Output of a DFT surrogate for possibly hypothetical materials (not simulated directly)

When Ti₀.₅₂Sc₀.₂₆Bi₀.₂₂O₁.₇₆ glass is calculated with ML-r2SCAN+rVV10 (remark: a learned potential made the glass), the Young's modulus is 105 GPa.